Output of a DFT surrogate for real and hypothetical materials (not calculations):

At the ML-r²SCAN+U level, RbOsO4 in P-1, #2 (remark: without LO-TO splitting) shows an ω$_{max}$(Γ) of 953 1/cm.
According to ML-r²SCAN+U, Tl$_2$NiMnO$_6$ in #73 (remark: without LO-TO splitting) has an ω$_{max}$(Γ) of 637 1/cm.
At the ML-r²SCAN+U level, Ge4Nb2O9 in P-3c1 (remark: without LO-TO splitting) shows an ω$_{max}$(Γ) of 815 1/cm.
At the ML-r2SCAN level, Ag$_5$Al in #189 (remark: without LO-TO splitting) shows an ω$_{max}$(Γ) of 227 1/cm.
At the ML-r²SCAN+U level, Na$_2$Mn$_3$O$_7$ in #2 (remark: without LO-TO splitting) shows an ω$_{max}$(Γ) of 706 1/cm.
According to ML-r2SCAN, MnSc2Se4 in C2/m (remark: without LO-TO splitting) has an ω$_{max}$(Γ) of 285 1/cm.
At the ML-r²SCANh level, MgCu2AgGe24O51 in P-1 (remark: without LO-TO splitting) shows an ω$_{max}$(Γ) of 899 1/cm.
According to ML-r2SCAN, Ba$_2$GeIr$_2$O$_8$ in #9 (remark: without LO-TO splitting) has an ω$_{max}$(Γ) of 762 1/cm.
According to ML-r²SCAN+rVV10, Ba$_6$MgZnTe$_8$ in #84 (remark: without LO-TO splitting) has an ω$_{max}$(Γ) of 201 1/cm.
At the ML-r²SCAN+rVV10 level, AgAl$_5$Se$_4$S$_4$ in #11 (remark: without LO-TO splitting) shows an ω$_{max}$(Γ) of 504 1/cm.
At the ML-r²SCAN+rVV10 level, BaSr$_6$TeAs$_4$Pd$_3$ in #1 (remark: without LO-TO splitting) shows an ω$_{max}$(Γ) of 200 1/cm.
At the ML-r²SCAN+rVV10 level, K$_4$CaCl$_6$ in #63 (remark: without LO-TO splitting) shows an ω$_{max}$(Γ) of 255 1/cm.
According to ML-r2SCAN, Na$_2$Mn$_{11}$CrSn$_6$S$_{12}$ in #12 (remark: without LO-TO splitting) has an ω$_{max}$(Γ) of 333 1/cm.
According to ML-r2SCAN, BaSrAlF$_7$ in #13 (remark: without LO-TO splitting) has an ω$_{max}$(Γ) of 654 1/cm.
According to ML-r2SCAN, Rb$_4$Hf$_2$B$_7$N$_7$F$_{12}$ in #19 (remark: without LO-TO splitting) has an ω$_{max}$(Γ) of 1636 1/cm.
At the ML-r²SCAN+rVV10 level, BeGaSbSe in #160 (remark: without LO-TO splitting) shows an ω$_{max}$(Γ) of 502 1/cm.
At the ML-r²SCANh level, Bi$_2$Si$_2$O$_7$ in #92 (remark: without LO-TO splitting) shows an ω$_{max}$(Γ) of 1039 1/cm.
At the ML-r2SCAN level, MnAu2PSe4 in P1 (remark: without LO-TO splitting) shows an ω$_{max}$(Γ) of 409 1/cm.
According to ML-r²SCAN+U, LiCdMoF$_6$ in #163 (remark: without LO-TO splitting) has an ω$_{max}$(Γ) of 563 1/cm.
According to ML-r2SCAN, KBaGdWO6 in F-43m (remark: without LO-TO splitting) has an ω$_{max}$(Γ) of 859 1/cm.
According to ML-r2SCAN, Nd$_2$Ti$_3$O$_8$Cl$_2$ in #99 (remark: without LO-TO splitting) has an ω$_{max}$(Γ) of 891 1/cm.
According to ML-r2SCAN, Y2Te3O12 in Pbcn (remark: without LO-TO splitting) has an ω$_{max}$(Γ) of 887 1/cm.
At the ML-r²SCAN+U level, K$_2$Co$_3$F$_8$ in #12 (remark: without LO-TO splitting) shows an ω$_{max}$(Γ) of 441 1/cm.
According to ML-r2SCAN, MgGe(AsO$_4$)$_2$ in #12 (remark: without LO-TO splitting) has an ω$_{max}$(Γ) of 973 1/cm.